La4CN (space group P2/m, no. 10) / ML-r²SCAN+rVV10 / formation energy -0.6 eV per atom
CaMnO(SeO3) (space group R-3, no. 148) / ML-r²SCAN+U+rVV10 / formation energy -2.0 eV per atom